Neural-network predictions for real and hypothetical materials (not simulated directly).

Crystal; Space group; Theory; Predicted bandgap energy [eV]
Cs2LiIrCl6 (cesium lithium iridium chloride); P-3m1, #164; ML-HSE06; 3.64
PbBi6O12 (lead bismuth oxide); P-1, #2; ML-HSE06; 1.77
Sr2GaSiP; P4/mmm, #123; ML-HSE06; 0.00
CsAsBr4; C2/m, #12; ML-HSE06; 3.23
YGaS3 (yttrium gallium sulfide); P63cm, #185; ML-HSE06; 2.42
CsBaCaLu2HO5; Pnma; ML-HSE06; 4.34
BeSe (beryllium selenide); R3m, #160; ML-HSE06; 3.77
Mg31SnTe24Se8; Cmm2, #35; ML-HSEsol; 1.90
C18H30O2; P-1; ML-HSE06; 4.86
Pt6B2C3Cl3; P2/m, #10; ML-HSE06; 0.00
YGaO3 (yttrium gallium oxide); P63cm, #185; ML-PBE0; 5.48
CsLiUP2S8; R-3c, #167; ML-HSE06; 2.82
FeHfI6 (iron hafnium iodide); P-31c, #163; ML-DD-r2SCANH with spin-orbit coupling; 2.85
Pb2ZnNiO6; R3; ML-HSE06; 1.13
Tl4P3N9; P21, #4; ML-HSE06; 2.06
Sr5TaN5; Pbcm; ML-HSE06; 2.16
Ca3BeHfN4 (calcium beryllium hafnium nitride); Pnna, #52; ML-HSE06; 2.79
Cr2SnSe5 (chromium tin selenide); C2, #5; ML-HSE06; 0.73
Pa2NiSbO8; Cmmm, #65; ML-HSE06; 0.05
ordered Mg0.25Zn0.75Se; C2/m, #12; ML-GW (G0W0@HSE06); 3.11
In3Te; R-3m; ML-HSE06; 0.00
Fr2RbOsO6 (francium rubidium osmium oxide); P31m, #157; ML-HSE06; 2.44
Pb2Mn3O8 (lead manganese oxide); C2/m, #12; ML-HSE06; 2.11
Al2(SeO3)2(SeO4); C2/c; ML-HSE06; 5.85
CsK5Ru2O9 (cesium potassium ruthenium oxide); Pnma, #62; ML-HSE06; 2.32
AcSbS3; Pnma, #62; ML-HSE06; 1.83
MnNiRh2 intermetallic; P-42m, #111; ML-HSE06; 0.00
SrNb2O4 (strontium niobium oxide); Pbcm, #57; ML-G0W0 with spin-orbit coupling; 1.93
NaBiSe2 (sodium bismuth selenide); C2/c, #15; ML-HSE06; 1.15
LaBiSb2; P4/mmm; ML-HSE06; 0.00
CsZnO2 (cesium zinc oxide); P63/mmc, #194; ML-DD-RSH-CAM with spin-orbit coupling; 4.39
Na3Ag3I2O2; C2/c, #15; an ML model of an optimally tuned hybrid; 2.90